Machine-learning estimates, not calculations

Compound  Functional  Remark  Work of separation [J/m²]
I4/mmm Na2HgO2(001) on P-421m BaS3(001)  estimated r2SCAN+rVV10  -  0.2
cubic LaSb(100)/cubic AuZn(110) junction  estimated r2SCAN+rVV10  -  1.35
orthorhombic Na₃AgO₂(110)/tetragonal AgGaS₂(101) junction  estimated r2SCAN+rVV10  -  2.01
YAlO₃(010) covered by Na(110)  estimated r2SCAN+rVV10  this method failed a lab check: a work of adhesion's change between two substrates  1.78
Fm-3m NbN(100) on F-43m CdTe(110)  estimated r2SCAN+rVV10  this method failed a lab check: work of separation  0.74
I4/mcm Hf2Ge(211) on Pm-3m RuAl(110)  estimated r2SCAN+rVV10  -  4.05
face-centered cubic Ni(111)/monoclinic Pd₅B₂(100) junction  estimated r2SCAN+rVV10  -  3.56
face-centered cubic Ni(111)/hexagonal Pt₂Ge(10-11) junction  estimated r2SCAN+rVV10  -  3.43
cubic VN(100)/tetragonal Ga₂Te₅(121) junction  estimated r2SCAN+rVV10  this method failed a lab check: work of separation  0.79
Pna21 ZnSiN2(010) on Cmc21 Zn2PN3(100)  estimated r2SCAN+rVV10  -  3.7
D88 Ti₅Si₃(10-11)/hexagonal Sr₃GaN₃(10-11) junction  estimated r2SCAN+rVV10  this method failed a lab check: work of separation  2.51
cubic Laves phase HfMo₂(100)/cubic Ba₃SnO(110) junction  estimated r2SCAN+rVV10  -  1.76